Machine-learning estimates, not calculations

| Formula | Symmetry | Case | Method | Remark | Ε(0/-1) − E_V [eV] |
|---|---|---|---|---|---|
| HfO2 | Pca21 | As on O's site next to interstitial Fe | ML-predicted HSE06 | shallow levels aren't counted | 3.86 |